Approximate values: calculated results with some random noise added.

Approximate HSE predicts the (+4/+3) level relative to the valence band maximum for strontium incorporated on the zirconium sublattice next to chlorine incorporated on the oxygen sublattice (Sr_Zr–Cl_O) in baddeleyite (ZrO₂) to be about -0.12 eV.
Density functional theory with approximate r²SCAN puts the interface segregation energy with respect to a bulk-like site in Si₀.₅Ge₀.₅ for Se substituting for Ge or Si at the interface between Si₀.₅Ge₀.₅ and the Ge(001) substrate (0.78×10¹⁴ atoms/cm²) (remark: the alloy is an ordered stand-in) at about 0.09 eV.
The E_bind for Cl_C⁺² + Ti_Si⁰ ⇌ (Cl_C–Ti_Si)⁺² (positive if bound) for titanium incorporated on the silicon sublattice next to chlorine incorporated on the carbon sublattice (Ti_Si–Cl_C) in 4H-SiC, according to approximate r²SCAN, is about 0.8 eV.
For reference, the approximate HSE (0/-2) level relative to the valence band maximum for nitrogen incorporated on the oxygen sublattice next to fluorine incorporated on the oxygen sublattice (N_O–F_O) in C-type Y₂O₃ is about 5.2 eV.
Q: What is the approximate r²SCAN+rVV10 with HSE06 band edges valence band offset of ZrNBr with respect to TiNBr for TiNBr/ZrNBr bilayer (remark: this method failed a lab check: barrier for holes)? A: -0.1 eV.
The approximate r²SCAN number for the conduction band offset of Si with respect to Si₀.₇₅Ge₀.₂₅ of the interface of Si on Si0.75Ge0.25(001) (remark: the alloy is an ordered stand-in) is -0.17 eV.
Method: approximate r²SCAN; property: Arrhenius activation energy for diffusion; structure: vacancy-assisted diffusion of substitutional titanium on ruthenium sites in Ru (P6₃/mmc, hcp); value: 4.9 eV.
Our approximate r²SCAN estimate of the ΔE (substituting for Ge in Ge atomic layer 2, relative to the main interface site) for Ga substituting for Ge or Si at the Ge/Si(110) heterointerface (1.59×10¹⁴ atoms/cm²) is about 0.0 eV.
Applied to the Al₀.₂₅Ga₀.₇₅As/GaAs(001) heterojunction, approximate HSE gives the conduction band offset of Al₀.₂₅Ga₀.₇₅As with respect to GaAs as 0.13 eV.
In this work, the migration barrier in all three dimensions for H migration by the interstitial mechanism in MgO (Fm-3m, rock-salt, charge -1) at the approximate HSE level is about 1.02 eV.
For calcium incorporated on the zirconium sublattice next to aluminum incorporated on the zirconium sublattice (Ca_Zr–Al_Zr) in baddeleyite (ZrO₂) (remark: the host may rearrange around Al_Zr–Ca_Zr(-1)), approximate HSE gives the (-1/-3) level's depth below the conduction band minimum as 3.2 eV.
In approximate HSE, the (+7/+5) level relative to the valence band maximum associated with C on O's site next to Zr on Al's site in α-Al2O3 (R-3c) (remark: C_O–Zr_Al(+7) has rearranged away from the named sites; C_O–Zr_Al(+7) may not be converged; C_O–Zr_Al(+5) may not be converged; the host may rearrange around C_O–Zr_Al(+5); the host may rearrange around C_O–Zr_Al(+7)) is 0.31 eV.
At the approximate r²SCAN level, the migration barrier in all three dimensions for Fᵢ migration in BAs (F4̄3m, zinc-blende, singly positive) (remark: At the lowest form or the saddle a carrier is only weakly bound, and spreads over much of the supercell; The program warned of excitonic_instability at the lowest form or on the highest hop, so an electronic state may not be the lowest) is about 1.54 eV.
The approximate r²SCAN value of the interface segregation energy with respect to a bulk-like site in In₀.₅Ga₀.₅P for substitutional S on the P site at the In₀.₅Al₀.₅P/In₀.₅Ga₀.₅P(001) interface (0.78×10¹⁴ atoms/cm²) is about 0.0 eV.
The approximate HSE result for the E_bind for neutral defects (positive if bound) of F on O's site next to Lu on Hf's site in monoclinic HfO2 (P21/c) is 5.56 eV.
